# ML estimates for possibly hypothetical materials (not calculations)

Q: What does ML-HSE06, on the structure from r2SCANh give for Cr2(SeO3)2(SeO4) (P2_1/c, no. 14)?
A: The high-frequency dielectric constant (HSE06) is 3.49.

Q: What does ML-DFT (r2SCAN) give for Si39BC39As (P1, no. 1)?
A: The electronic contribution to the dielectric constant from r2SCAN is 6.78.

Q: What does ML-r2SCAN+rVV10 give for Cs2La2CeS6 (11-2) (C2/m, no. 12)?
A: The ionization potential is 4.95 eV.

Task: estimate the ML-DFT (r2SCAN) result for Li6MgCl8 (P2_1/m, no. 11).
Answer: predicted bandgap 6.71 eV

Q: What does ML-r2SCAN+rVV10 give for H2Rh2Ir (C2/m)?
A: The B_0 is 271 GPa.

Task: estimate the ML-DFT (r2SCAN) result for MgZn2Cu21 (Fm-3m).
Answer: modulus of rigidity (G) 47.8 GPa

Q: What does ML-r2SCAN+rVV10 give for MgZr4N4 (I4/m)?
A: The B_0 is 194 GPa.

Task: estimate the ML-r2SCAN+rVV10 result for non-crystalline Sb29Te64S7 (remark: a learned potential made the glass).
Answer: Young's modulus E 20.5 GPa

Q: What does ML-RPBE give for PdBiSe (100) (Pbcn, no. 60)?
A: The E_ad of H using RPBE is 0.29 eV.

Task: estimate the ML-DFT (r2SCAN) result for Ba6Al2AsPO6 (P-3m1).
Answer: B_0 60 GPa

Task: estimate the ML-DFT (r2SCAN) result for Ni3VTe4 (P-3m1, no. 164).
Answer: B_0 73 GPa

Task: estimate the ML-r2SCAN+rVV10 result for Im-3m iron(110)/Pm-3m TiRe(110), lattice match 3 (remark: this method failed a lab check).
Answer: work of separation (WoS) 5.66 J/m²